Machine-learning estimates, not calculations

surrogate r²SCAN+rVV10 run on cubic PbTe(100) covered by cubic BP(100) finished: work of separation = 1.6 J/m²
surrogate r²SCAN+rVV10 run on cubic ThN(100) covered by cubic CoAl(110) finished: work of separation = 2.4 J/m²
surrogate r²SCAN+rVV10 run on Ce(111) on TiSi2(001) (C54 structure) (remark: this method has passed no lab check, and failed one on pairs that react) finished: work of separation = 2.7 J/m²
surrogate r²SCAN+rVV10 run on Pm-3m ThTe(110) on Fm-3m Ag(111) finished: work of separation = 1.6 J/m²
surrogate r²SCAN+rVV10 run on tetragonal NbTe4(100) covered by hexagonal YB2(10-11) finished: work of separation = 1.4 J/m²
surrogate r²SCAN+rVV10 run on cubic LiBr(110) covered by cubic BaF2(110) finished: work of separation = 0.6 J/m²
surrogate r²SCAN+rVV10 run on hexagonal Ho(0001) covered by CaCu5-type ThIr5(10-10) finished: work of separation = 4.5 J/m²
surrogate r²SCAN+rVV10 run on tetragonal Cu2ZnSiTe4(110) covered by hexagonal SrIn2P2(10-10) finished: work of separation = 0.5 J/m²
surrogate r²SCAN+rVV10 run on trigonal MgO2H2(0001) covered by hexagonal Nb2GaC(0001) (remark: this method failed a lab check: work of separation) finished: work of separation = 0.8 J/m²
surrogate r²SCAN+rVV10 run on Pt3Sn(111)/C-terminated tungsten carbide-type WC(0001) (remark: this method has passed no lab check, and failed one on pairs that react) finished: work of separation = 4.1 J/m²
surrogate r²SCAN+rVV10 run on Pm-3m TiTc(111) on Pm-3m NbIr3(110) finished: work of separation = 5.9 J/m²
surrogate r²SCAN+rVV10 run on Sc(0001) on TiC(001) (rock salt structure) (remark: this method has passed no lab check, and failed one on pairs that react) finished: work of separation = 3.2 J/m²
surrogate r²SCAN+rVV10 run on cubic PbSe(100) covered by B2 TiTc(110) (remark: this method failed a lab check: work of separation) finished: work of separation = 2.4 J/m²
surrogate r²SCAN+rVV10 run on orthorhombic V2MoO8(010) covered by hexagonal CrSb(0001) (remark: this method failed a lab check: work of separation) finished: work of separation = 3.3 J/m²
surrogate r²SCAN+rVV10 run on α-W(110) covered by orthorhombic FeB(210) finished: work of separation = 4.7 J/m²
surrogate r²SCAN+rVV10 run on cubic Mg2Sn(110) covered by cubic MgTe2(100) finished: work of separation = 0.7 J/m²
surrogate r²SCAN+rVV10 run on tetragonal CuMnAs(100) covered by L12 VIr3(100) finished: work of separation = 4.2 J/m²
surrogate r²SCAN+rVV10 run on Ag(001)/Si-terminated A15-type Mo3Si(110) (remark: this method has passed no lab check, and failed one on pairs that react) finished: work of separation = 2.1 J/m²
surrogate r²SCAN+rVV10 run on Ni(111)/FeSi-type RhSi(001) (remark: this method has passed no lab check, and failed one on pairs that react) finished: work of separation = 3.6 J/m²
surrogate r²SCAN+rVV10 run on tetragonal MnIr(110) covered by cubic ScPt3(110) finished: work of separation = 4.6 J/m²
surrogate r²SCAN+rVV10 run on orthorhombic AgCuS(010) covered by cubic V3Ge(110) (remark: this method failed a lab check: work of separation) finished: work of separation = 3.7 J/m²
surrogate r²SCAN+rVV10 run on cubic ZnS(110) covered by monoclinic Sr2Ru3O10(10-1) (remark: this method failed a lab check: work of separation) finished: work of separation = 0.8 J/m²
surrogate r²SCAN+rVV10 run on ε-Cu15Si4(110) covered by bcc Mo(110) finished: work of separation = 4.1 J/m²
surrogate r²SCAN+rVV10 run on P42/mnm TiO2(110) on I4/mmm Ba2PbO4(110) finished: work of separation = 1.6 J/m²